At the ML-r²SCAN+U and HSE06 level, LiCoCrO₄ (space group C2/c) shows an ε_inf of 5.49.

At the ML-r²SCAN level, the dilute limit of V doping in scandium (Sc) (space group P6₃/mmc) shows an enthalpy of dissolution of the solute from its elemental form of 0.68 eV.

At the ML-HSE level, Zr₃H₃LiMnO₆ (space group P2₁3) shows an ε_inf of 4.38.

At the ML-r²SCAN level, Sr2Sn2Ge3 (space group C2/m) shows a plasma frequency of 2.88 eV.

According to ML-r²SCAN, Zn₄Ge (space group P4/nbm) has an estimated band gap of 0.00 eV.

At the ML-HSE level, Li₂Pd₃Al₂F₁₄ (space group I2₁3) shows an estimated band gap of 3.79 eV.

According to ML-r²SCAN, KHf₁₉C₆N₁₄ (space group P3̄) has a resistivity ρ at 300 K of 33.6 μΩ·cm.

At the ML-r²SCAN+D3 level, amorphous Y–Si–Te–Se (12 at.% Y, 9 at.% Si, 56 at.% Te and 23 at.% Se) (remark: a learned potential made the glass) shows a per-atom formation energy of -0.27 eV atom⁻¹.

According to ML-HSE06 + spin-orbit coupling, the InAlP (In content 12.5%)/Al₀.₅₆₂₅Ga₀.₄₃₇₅As₀.₁₂₅P₀.₈₇₅ interface, coherently strained to (001)-oriented GaP (remark: this method failed a lab check) has a barrier height for electrons going from In₀.₁₂₅Al₀.₈₇₅P to Al₀.₅₆₂₅Ga₀.₄₃₇₅As₀.₁₂₅P₀.₈₇₅ of 0.22 eV.

According to ML-r²SCAN, amorphous Co–Ta–Ni (62 at.% Co, 25 at.% Ta and 13 at.% Ni) (remark: a learned potential made the glass) has a material density of 11.93 g cm⁻³.

At the ML-r²SCAN level, Zn₂Rh₃Se₈ (space group R3̄m) shows a ΔH_f of -0.50 eV atom⁻¹.

At the ML-r²SCAN+rVV10 level, Bi₂Se₃ (0001) (R3̄m) on Pt₂Ge₃ (100) (Pnma) (remark: this method failed a lab check) shows a work of separation (WoS) of 0.91 J/m².